Estimates, from a fitted model

Columns: ML-estimated band gap energy [eV]; ML-estimated polycrystalline Young's modulus [GPa]; ML-estimated melting point [K]; ML-estimated formation energy [eV per atom]
Y2S6O21 = 7.28, 48.8, 717, -1.97
Li₀.₆₃Na₀.₃₇MnVO₄ = 2.17, 100, 1304, -2.36
Zn₀.₈₆Mn₀.₁₄S = 3.47, 79, 1632, -1.02
Ag₆Cl₁₆Fe₂S₆Te₃ = 1.96, 21.6, 535, -0.58
Ba₁.₉Ca₀.₁ScSbO₆ = 4.17, 241, 2376, -3.06
Ba₁₀Ge₁₆In₆O₅₁ = 4.15, 107, 1701, -2.35
monoclinic Na₀.₁K₀.₉AsSe₂ [Cc] = 1.86, 21.7, 713, -0.66
Cu₂NiSn₀.₉Ge₀.₁Se₄ = 1.07, 60, 942, -0.33
Bi0.46Sb1.54Se2.52S0.48 = 0.99, 40.8, 863, -0.26
Na2Zn(PtS3)2 = 1.55, 52, 1041, -0.72
CaZn₀.₉₇CdHg₀.₀₃N₂ = 1.53, 161, 1439, -0.44
FeGe₂O₇Sr₂ = 2.85, 87, 1647, -2.44
PdHg3(TeCl3)2 = 2.23, 23.6, 610, -0.62
Al₀.₅Ga₀.₅TlS₂ = 2.57, 40.7, 1092, -0.87
BiRbTe₂ = 0.58, 38.9, 1025, -0.61
monoclinic Cs₂DyF₆K [P2₁/c] = 9.46, 39.2, 1231, -3.59
Cs2AgErBr6 = 4.13, 24.3, 966, -1.88
YI₀.₀₅Cl₂.₉₅O₆ = 3.78, 35.4, 561, -0.87
AsBaCsSe₄ = 2.01, 21.2, 955, -1.12
Pr₂Ni₀.₄Cu₀.₆TiO₆ = 1.93, 198, 2027, -3.12
Cl₂CuH₈I₂N₂ = 2.12, 18.9, 503, -0.50
CsSnI₀.₈₆Br₂.₁₄ = 1.66, 21.4, 736, -1.26
Ca0.2Sr0.8O = 5.56, 149, 2537, -3.11
Ga₅KO₉Pb = 3.77, 85, 1547, -2.07